Calculated results with some random noise added

Crystal & Space group & Case & Theory & Remark & Result \\
\hline
alpha-Al2O3 & R-3c & Mg on Al's site next to interstitial Cu & approximate HSE06 & Mg_Al–Cu_i can rearrange into a lower defect & pair binding energy (Mg_Al′ + Cu_i•• -> (Mg_Al–Cu_i)•, > 0 is attractive) 1.11 eV \\
silicon-I & - & S-Ni pair (S_Si–Ni_i) & approximate HSE06 & - & pair binding energy (neutral pair from neutral constituents, > 0 is attractive) 0.63 eV \\
zinc-blende indium(III) phosphide & F-43m, no. 216 & S-vacancy pair (S_P–V_In) & approximate HSE06 & S_P–v_In can rearrange into a lower defect; v_In can rearrange into a lower defect & pair binding energy (Fermi level in the middle of the gap, > 0 is attractive) 1.06 eV \\
wurtzite gallium(III) nitride & P63mc, no. 186 & Li-Mg pair (Li_Ga–Mg_Ga) & approximate HSE06 & the host may rearrange around Li_Ga–Mg_Ga(0) & pair binding energy (neutral pair from neutral constituents, > 0 is attractive) 0.99 eV \\
wurtzite aluminum nitride & - & Sc-N pair (Sc_Al–N_i) & approximate HSE06 & - & pair binding energy (Fermi level at the conduction band minimum, > 0 is attractive) 1.02 eV \\
monoclinic HfO2 & P21/c & F on O's site next to a vacancy of Hf & approximate HSE06 & the host may rearrange around F_O–v_Hf(0); the host may rearrange around v_Hf(0) & pair binding energy (neutral pair from neutral constituents, > 0 is attractive) 4.37 eV \\
low quartz (silicon dioxide) & - & Ge-Mg pair (Ge_Si–Mg_Si) & approximate HSE06 & the host may rearrange around Mg_Si(0) & pair binding energy (Ge_Si× + Mg_Si× -> (Ge_Si–Mg_Si)×, > 0 is attractive) -0.04 eV \\
cassiterite (stannic oxide) & - & In-N pair (In_Sn–N_O) & approximate HSE06 & - & pair binding energy (neutral pair from neutral constituents, > 0 is attractive) 0.6 eV \\
IGZO & P2/m, no. 10 & N-vacancy pair (N_O–V_In), an ordered alloy & approximate HSE06 & the host may rearrange around v_In(0) & pair binding energy (N_O× + V_In× -> (N_O–V_In)×, > 0 is attractive) 3.33 eV \\
4H-silicon carbide & P63mc, no. 186 & Si-Si pair (Si_C–Si_C) & approximate HSE06 & - & pair binding energy (neutral pair from neutral constituents, > 0 is attractive) 0.06 eV \\
tetragonal SrTiO3 & I4/mcm & Na on Sr's site next to Na on Sr's site & approximate HSE06 & sensitive to the host's soft mode; the perfect host can distort, which the reference lacks & pair binding energy (Na_Sr′ + Na_Sr′ -> (Na_Sr–Na_Sr)′′, > 0 is attractive) -0.02 eV \\
beta-silicon nitride & - & Hf-P pair (Hf_Si–P_Si) & approximate HSE06 & - & pair binding energy (Fermi level in the middle of the gap, > 0 is attractive) 0.6 eV \\
diamond (carbon) & - & Ge-Mg pair (Ge_C–Mg_C) & approximate HSE06 & - & pair binding energy (Ge_C× + Mg_C′′ -> (Ge_C–Mg_C)′′, > 0 is attractive) -1 eV \\